ML estimates for real and hypothetical materials (not calculations).

| formula | method | remark | gate electrode EWF [eV] |
|---|---|---|---|
| a-Al2O3 covered by Ba3Al, with 4.5 interfacial O atoms per nm² | ML-r²SCAN | a learned potential made the glass; this method failed a lab check | 3.1 |
| a-Al2O3 covered by Co3V | ML-r²SCAN | a learned potential made the glass; this method failed a lab check | 4.3 |